AgPd$_{2}$ (space group I4/mmm) by ML-r2SCAN => resistivity times mean free path 8 ×10⁻¹⁶ Ω m²
SrAu2In2 (space group I4/mmm) by ML-r2SCAN => resistivity times mean free path 12 ×10⁻¹⁶ Ω m²
Hg$_{3}$AgPd$_{4}$ (space group P$\bar{6}$m2) by ML-r2SCAN => resistivity times mean free path 14 ×10⁻¹⁶ Ω m²
GaCu$_{2}$V$_{3}$ (space group P4/mmm) by ML-r2SCAN => resistivity times mean free path 13 ×10⁻¹⁶ Ω m²
Sn$_{2}$Ir$_{3}$Mg (space group Cmmm) by ML-r2SCAN => resistivity times mean free path 16 ×10⁻¹⁶ Ω m²
NbV$_{4}$Ti (space group P$\bar{3}$m1) by ML-r2SCAN => resistivity times mean free path 11 ×10⁻¹⁶ Ω m²
HfTiSbAg (space group P$\bar{3}$m1) by ML-r2SCAN => resistivity times mean free path 29 ×10⁻¹⁶ Ω m²
Zr5Si3S (space group P63/mcm) by ML-r2SCAN => resistivity times mean free path 27 ×10⁻¹⁶ Ω m²
Pd$_{3}$RhAs$_{8}$ (space group R$\bar{3}$) by ML-r2SCAN => resistivity times mean free path 25 ×10⁻¹⁶ Ω m²
Sn$_{3}$Rh$_{2}$CoMg$_{3}$ (space group P$\bar{6}$2m) by ML-r2SCAN => resistivity times mean free path 19 ×10⁻¹⁶ Ω m²
W$_{2}$Cr$_{2}$NbMnTi$_{4}$ (space group P4/mmm) by ML-r2SCAN => resistivity times mean free path 10 ×10⁻¹⁶ Ω m²
Ag9ZnSc2 (space group P4/mmm) by ML-r2SCAN => resistivity times mean free path 15 ×10⁻¹⁶ Ω m²
Nb$_{4}$Ge$_{3}$Mo$_{4}$ (space group C2/m) by ML-r2SCAN => resistivity times mean free path 17 ×10⁻¹⁶ Ω m²
RhAg$_{2}$Ca (space group R3m) by ML-r2SCAN => resistivity times mean free path 16 ×10⁻¹⁶ Ω m²
La$_{3}$Zn$_{4}$Si$_{2}$Ag$_{15}$Pt (space group P4/nmm) by ML-r2SCAN => resistivity times mean free path 19 ×10⁻¹⁶ Ω m²
Pd$_{2}$Ag$_{6}$Ti (space group C2/m) by ML-r2SCAN => resistivity times mean free path 17 ×10⁻¹⁶ Ω m²
Ti$_{4}$SiC$_{3}$ MAX phase by ML-r2SCAN => resistivity times mean free path 16 ×10⁻¹⁶ Ω m²
S$_{5}$CaCu$_{4}$ (space group P4/mmm) by ML-r2SCAN => resistivity times mean free path 19 ×10⁻¹⁶ Ω m²
Sr2Si5Al3 (space group Ibam) by ML-r2SCAN => resistivity times mean free path 20 ×10⁻¹⁶ Ω m²
IrRuScMg (space group F$\bar{4}$3m) by ML-r2SCAN => resistivity times mean free path 7 ×10⁻¹⁶ Ω m²
Ba2AgGaPd (space group P21/m) by ML-r²SCAN+rVV10 => resistivity times mean free path 32 ×10⁻¹⁶ Ω m²
Zr$_{6}$MoV (space group P4/mmm) by ML-r2SCAN => resistivity times mean free path 13 ×10⁻¹⁶ Ω m²
Hg$_{3}$In$_{8}$Zn$_{3}$Sr$_{3}$Ba$_{3}$ (space group R3m) by ML-r2SCAN => resistivity times mean free path 35 ×10⁻¹⁶ Ω m²
TiGaRu (space group Cmcm) by ML-r2SCAN => resistivity times mean free path 16 ×10⁻¹⁶ Ω m²
RhIrS$_{4}$ (space group Cm) by ML-r²SCAN+rVV10 => resistivity times mean free path 34 ×10⁻¹⁶ Ω m²
RuNb$_{4}$Hf (space group C2/m) by ML-r2SCAN => resistivity times mean free path 10 ×10⁻¹⁶ Ω m²
PrMgZn2 (space group Fm-3m) by ML-r2SCAN => resistivity times mean free path 15 ×10⁻¹⁶ Ω m²
NbInO$_{2}$ (space group P$\bar{6}$m2) by ML-r²SCAN+rVV10 => resistivity times mean free path 21 ×10⁻¹⁶ Ω m²
ZnMn$_{3}$CaC (space group P6/mmm) by ML-r2SCAN => resistivity times mean free path 25 ×10⁻¹⁶ Ω m²
Rh$_{3}$Cr$_{2}$ (space group I4/mmm) by ML-r2SCAN => resistivity times mean free path 9 ×10⁻¹⁶ Ω m²
Sr$_{3}$Mg$_{2}$Si$_{3}$Pd$_{4}$ (space group Fmmm) by ML-r2SCAN => resistivity times mean free path 23 ×10⁻¹⁶ Ω m²
Zn$_{4}$Au$_{2}$Mg$_{2}$La$_{3}$ (space group Immm) by ML-r2SCAN => resistivity times mean free path 17 ×10⁻¹⁶ Ω m²